Machine-learning estimates, not calculations

{"compound": "m-hafnia", "system": "Re_Hf–Te_O center", "method": "ML-predicted HSE06 hybrid DFT", "binding energy (positive if they attract) (between neutral defects) [eV]": 1.06}